Values estimated by a neural network (not calculations)

| Crystal | Space group | System | Functional | Remark | Result |
|---|---|---|---|---|---|
| TlNHCl | P$\bar{3}$m1 | - | ML-HSE06+D3 | - | estimated band-gap energy 2.10 eV |
| HfCuGe | I4/mmm | - | ML-DFT-PBEsol | - | bulk elastic modulus 150 GPa |
| monoclinic LaTaO$_4$(001) on monoclinic ZnWO$_4$(111) | - | - | ML-r²SCAN+rVV10 | this method failed a lab check | interfacial work of separation 1.33 J/m^2 |
| Ni$_3$GeSi$_5$ | Cmce | - | ML-DFT (r2SCAN) | - | intrinsic resistivity at 300 K 13.1 micro-ohm cm |
| amorphous W$_{0.47}$Te$_{0.53}$ | - | - | ML-r²SCAN with HSE06's shift | a learned potential made the glass; this method failed a lab check | estimated optical gap E$_{opt}$ from Tauc extrapolation 1.54 eV |
| SmAgO2 | R-3m | - | ML-DFT (r2SCAN) | - | shear modulus G 25.3 GPa |
| amorphous Ga22Te78 | - | - | ML-hybrid DFT (HSE06) | a learned potential made the glass | estimated energy gap excluding band tails 1.28 eV |
| SrZr$_2$N$_3$ | P$\bar{3}$m1 | (0001) facet | ML-DFT (r2SCAN) | - | γ$_{surf}$ 1.20 J/m^2 |
| Zr$_2$TaZn | P4/mmm | - | ML-DFT (r2SCAN) | - | ω$_p$ 4.70 eV |
| SrTb2S4 | Pnma | - | ML-DFT (r2SCAN) | - | formation enthalpy -2.47 eV per atom |
| CaB2O4 | C2/c | Li on Ca's site | ML-hybrid DFT (HSE06) | further charges may be stable | ε(+/0) − E$_v$ 0.24 eV |
| Sr$_3$NiO$_5$ | P4/mmm | (212) facet | ML-DFT-PBEsol | - | γ$_{surf}$ 0.84 J/m^2 |
| Lu(SeO$_3$)Cl | Pnma | - | ML-DFT (r2SCAN) | - | hole effective mass 4.5 m₀ |
| Al$_{0.4375}$Ga$_{0.5625}$As$_{0.5}$P$_{0.5}$/AlAs$_{1-x}$Sb$_x$ (x = 0.4375) heterojunction on InP(001) | - | - | ML-HSE06 + spin-orbit coupling | this method failed a lab check | band offset CBM(AlAs$_{0.5625}$Sb$_{0.4375}$) − CBM(Al$_{0.4375}$Ga$_{0.5625}$As$_{0.5}$P$_{0.5}$) 0.32 eV |
| Pb(111) on ZnTiO3(0001) (ilmenite structure) | - | - | ML-r²SCAN+rVV10 | this method failed a lab check | interfacial work of separation 0.66 J/m^2 |
| Co(0001) deposited on NaTaO$_3$(120) | - | - | ML-r²SCAN+rVV10 | this method failed a lab check | interfacial work of separation 1.03 J/m^2 |
| amorphous Al53Si43P4 oxide | - | - | ML-r²SCAN+rVV10 | a learned potential made the glass | mass per unit volume 2.61 g/cm³ |
| MgSn$_2$O$_5$ | Cmcm | Sn-site Fe | ML-hybrid DFT (HSE06) | further charges may be stable | ε(+/0) − E$_v$ 0.61 eV |
| hexagonal YGa$_2$(11$\bar{2}$0) on orthorhombic Ag$_3$PS$_4$(010) | - | - | ML-r²SCAN+rVV10 | this method failed a lab check | interfacial work of separation 1.43 J/m^2 |
| ordered TiTa$_{0.8}$Nb$_{0.2}$ | C2/m | - | ML-DFT (r2SCAN) | - | ω$_p$ 3.47 eV |
| Ta alloyed with H (T = 600 K) | - | - | ML-DFT (r2SCAN) | - | ΔG$_{seg}$ (bulk → GB) -0.61 eV |
| VSe | R3m | (0001) facet | ML-RPBE | - | DFT-RPBE adsorption energy E$_{ads}$ of C 2.67 eV |
| AuAlWO$_6$ | Pc | (010) facet | ML-r²SCAN+rVV10 | - | γ$_{surf}$ 1.13 J/m^2 |
| In$_5$S$_4$ | I4/m | In–S exchange defect, charge: 0 | ML-DFT (r2SCAN) | - | energy required to interchange two atoms on nearby lattice sites 1.48 eV |